Neural-network predictions (not first-principles results)

compound & functional & remark & formation energy per atom (E_form) [eV per atom] \\
\hline
amorphous B50Al24Si15Fe11 oxide & ML-r2SCAN+rVV10 & a learned potential made the glass & -2.71 \\